A fitted model's guesses for possibly hypothetical materials (not calculations):

Task: estimate the ML-r2SCAN+rVV10 result for C₁₀H₁₂N₄O₂SZn (space group P1̄).
Answer: K0 14.4 GPa